These calculated values have been blurred a little, so none is exact.

For interfacial As-site Bi in the Al0.25Ga0.75As/GaAs(001) heterostructure (2D concentration of 0.78×10¹⁴ atoms per cm²), the shift of the band offsets (Al0.25Ga0.75As less GaAs) expected from approximate r²SCAN is about 0.02 eV.
Result for the B-on-Si defect in atomic layer 2 (site 2, next to 4 Si atoms) of the Si/amorphous Ti0.50Si0.50 junction, sample 10, approximate r2SCAN (Ansatz, unrelaxed) level, shift of the electron barrier: about 0.41 eV.
For interfacial N-site Se in the AlN/GaN(0001) heterostructure (2D concentration of 2.85×10¹⁴ atoms per cm²), we find the approximate HSE segregation energy (from the interior of AlN) to be -0.68 eV.
Modelling a Ge–Mg defect pair (GeZr–MgZr) in monoclinic zirconia (P21/c) with approximate HSE, one finds that the metastable transition level above valence band (-1/-2) is about 1.57 eV.
Note on the Ta host with vanadium solute at T = 900 K: segregation energy at the deepest site with approximate r²SCAN is about -0.51 eV.
What does approximate r2SCAN+rVV10 with HSE06 band edges give for the electron barrier from the lower sheet into the upper of PtSSe on SiH? about -1.42 eV.
For the electron barrier for the CoGa3/GaAs(100) contact (remark: this method failed its lab check), the approximate r2SCAN with HSE06 band edges value is about -0.26 eV.
Entry for N on O's site next to a vacancy of O in HfO2 (Pca21) (remark: a level of N_O–v_O may be missing): approximate HSE binding energy (positive if they attract) (Fermi level at mid-gap) = about 1.13 eV.
As for a trigonal Si3N4(10-10)/rhombohedral BaTiO3(11-20) junction, the conduction offset (film less substrate) with approximate r2SCAN+rVV10 with HSE06 band edges comes out at about 4.63 eV.
Density functional theory with approximate HSE puts the binding energy (positive if they attract) (between neutral defects) for a Mo–H defect pair (Mo_W–H_i) in 2H-tungsten disulfide at about 0.5 eV.
The table lists the approximate r²SCAN activation energy of diffusion for diffusion of Rh-site Zn via Rh vacancies in Rh (rhodium) (Fm-3m, fcc) as 3.7 eV.
The predicted metastable transition level above valence band (-1/-2) for a vacancy–H defect pair (Vac_La–H_i) in A-lanthanum oxide, using approximate r²SCAN, is 0.52 eV.
The value we adopt for the approximate HSE migration barrier (in all three dimensions) of Ru hopping between interstitial positions in ZnO (zinc oxide) (P63mc, wurtzite, triply positive, unpaired electrons: 1) (remark: The search reached its limit of time before it had tried every likely hop, so a lower path is likelier than usual) is about 1.9 eV.
